These calculated values have been blurred a little, so none is exact

formula, symmetry, case, functional, remark, result
polar orthorhombic HfO2, -, first-neighbour pair formed by Si at a site normally held by Hf and the Y-on-Hf substitution, approximate HSE06, -, binding energy for Si_Hf(-2) + Y_Hf(-1) → Si_Hf–Y_Hf(-3) 0.14 eV
wurtzite GaN, P63mc, first-neighbour pair formed by one O atom in place of a host N atom and the V_N defect, approximate HSE06, -, +2/+1 thermodynamic level below the CBM 0.92 eV
diamond (C), -, nearest-neighbor pair of an O_C substitution and Be at a C site, approximate HSE06, -, neutral complex dissociation energy 6.43 eV
bixbyite In2O3, -, Ti-on-In substitution and one N atom in place of a host O atom on neighbouring sites, approximate HSE06, N_O–Ti_In(+5) may not be converged, pair binding energy (N_O(+4) + Ti_In(+1) → N_O–Ti_In(+5)) -1.06 eV
4H-CSi, P63mc, substitutional vanadium on the Si site complexed with substitutional P on the C site, approximate HSE, -, (2+/1+) charge transition level below the CBM 2.12 eV
monoclinic Ga2O3, -, nearest-neighbor pair of iron replacing a gallium atom and a carbon atom occupying an oxygen site, approximate HSE06, the host may rearrange around C_O–Fe_Ga(+5); C_O–Fe_Ga(+5) may not be converged, thermodynamic +5/+3 level above the valence band 1.99 eV
HfZrO4, Pc, "Y_Hf-Y_Zr pair, an ordered alloy", approximate HSE06, the host may rearrange around Y_Hf–Y_Zr(+2); the host may rearrange around Y_Hf–Y_Zr(+1), location of ε(+2/+1) above the valence band edge 0.23 eV
GeO2, -, "Hf_i in charge state +4, α-quartz", approximate HSE06, -, migration barrier (along [0 0 1]) 1.31 eV